Estimates for ideal, clean interfaces

## tetragonal WSi2(101) with a B2 YAg(110) overlayer
estimated r²SCAN+rVV10 results
separation work: 2.96 J/m²

## rhombohedral CdCl2(0001) with a fluorite CaF2(111) overlayer
estimated r²SCAN+rVV10 results
separation work: 0.28 J/m²

## Im-3m W(100) on P6/mmm SrPd5(0001)
estimated r²SCAN+rVV10 results
separation work: 4.91 J/m²

## sillenite Bi12GeO20(100) with a hexagonal Zr(10-10) overlayer
estimated r²SCAN+rVV10 results
remark: this method failed a lab check: work of separation
separation work: 4.34 J/m²

## fcc Pt(111) with a WC-type MoP(10-11) overlayer
estimated r²SCAN+rVV10 results
separation work: 4.19 J/m²

## trigonal SnS2(0001) with a fcc Al(111) overlayer
estimated r²SCAN+rVV10 results
remark: this method failed a lab check: work of separation
separation work: 1.5 J/m²

## orthorhombic BaPd(010) with a cubic ZrB12(110) overlayer
estimated r²SCAN+rVV10 results
separation work: 2.23 J/m²

## cubic CaO(100) with a hexagonal AgCoO2(0001) overlayer
estimated r²SCAN+rVV10 results
separation work: 1.24 J/m²